Estimates from a network trained on simulations for possibly hypothetical materials (not simulated directly).

| crystal | symmetry | case | method | remark | result |
|---|---|---|---|---|---|
| ZrVSi on SiGe(110) | - | - | ML-r²SCAN | - | interface energy 0.7 J/m² |
| Ce12Al4Ni3C | Pm-3m, No. 221 | (110) surface | ML-r²SCAN | - | surface energy 1.0 J/m2 |
| C10H13BiF2O2 | P-1, No. 2 | - | ML-r2SCAN+rVV10 | - | hole mass 6 m_e |
| amorphous 70.8SiO2-25MgO-4.2Y2O3 (mol%) | - | - | ML-r²SCAN | a learned potential made the glass | predicted gap with tail states 4.5 eV |
| RbDyS2 | R-3m, No. 166 | Ba_Rb | ML-HSE | further charges may be stable; 4f levels left out | transition level above valence band (+1/0) 3.2 eV |
| aluminum arsenide/InGaP (In content 37.5%) interface grown on AlP(001) | - | - | ML-HSE06+SOC | this method failed a lab check | electron barrier from the first layer into the second 0.4 eV |
| yttrium iridate (Y2Ir2O7) | P2_1/c, No. 14 | (100) surface | ML-r2SCAN+rVV10 | - | surface energy 1.6 J/m2 |
| amorphous C84Zr16 at 2.895 g/cm³ | - | - | ML-r2SCAN+rVV10 | a learned potential made the glass | Young's modulus 421 GPa |
| Pt(111) on HfGeO4(112) (scheelite structure) | - | - | ML-r2SCAN+rVV10 with HSE06 band edges | - | electron barrier 3.4 eV |
| Ga3AlN4 | P-4m2, No. 115 | - | ML-r²SCAN | - | static permittivity 9 |
| HfTiO4 | P-1 | interstitial H | ML-r2SCAN with HSE06 band edges | further charges may be stable | transition level above valence band (+1/0) 3.9 eV |
| amorphous Ga57La21Si12Zn10 oxide | - | - | ML-r²SCAN | a learned potential made the glass | static dielectric constant 13 |
| amorphous Ga14S39Se47 | - | - | ML-r2SCAN+rVV10 | a learned potential made the glass | Young's modulus 16 GPa |
| I-42d CuInSe2(101) on P63/mmc MoSe2(0001) | - | - | ML-r2SCAN+rVV10 | this method failed a lab check | work of separation 0.2 J/m² |
| Ba0.5Sr0.5HfO3/lead zirconate interface grown on La0.5Bi0.5In0.5Y0.5O3(001) | - | - | an ML model of a dielectric-dependent hybrid+SOC | this method failed a lab check | hole barrier from the first layer into the second -1.2 eV |
| Cs2MgGeTe2S2 | C2/c | - | ML-HSE06+D3 | - | predicted band gap 2.4 eV |
| Ba3KUS6 | R-3c, No. 167 | - | ML-r2SCAN+rVV10 | - | predicted band gap 1.5 eV |
| SrIn2Se2S2 | C2, No. 5 | - | ML-HSE | - | electronic permittivity 5.5 |
| C11H13N3O3 | P1, No. 1 | - | ML-r2SCAN+rVV10 | - | hole mass 8 m_e |
| amorphous Si0.97Mg0.03O1.384N0.39 | - | - | ML-r²SCAN | a learned potential made the glass | predicted gap with tail states 3.9 eV |
| Rb2OsCd2Si2H10 | P-1, No. 2 | (01-1) surface | ML-r²SCAN | - | ionization energy 4.3 eV |
| amorphous Ge15As47Se38 | - | - | an ML model of a learned potential | - | density 4.3 g/cm³ |
| YZr2Sn | Cmcm, No. 63 | (111) surface | ML-r2SCAN+rVV10 | - | work function 3.8 eV |
| AgLaOS(001) (P4/nmm)/lutetium tantalate (010) (P2/c) interface | - | - | ML-r2SCAN+rVV10 with HSE06 band edges | - | valence offset (film less substrate) 4.2 eV |